Predictions of a model fitted to DFT for known or invented materials

* ZrNi2Si2 contact to Si(111), with segregated Te: ML-r²SCAN interfacial energy 1.2 J/m²
* PtPdFe4 [No. 187]: ML-r²SCAN room-temperature resistivity 8 μΩ·cm
* TlRu on amorphous ZrO2: ML-r²SCAN (remark: a learned potential made the glass) work of separation W_sep without relaxation 0.3 J/m²
* Hf2TeSe3 [No. 12]: ML-r²SCAN+rVV10 shear modulus G 21 GPa